Machine-learning estimates, not calculations

Q: What does estimated r2SCAN give for I migration by the interstitial mechanism in BeO in P63mc (wurtzite, charge -1)?
A: The migration barrier is 1.96 eV.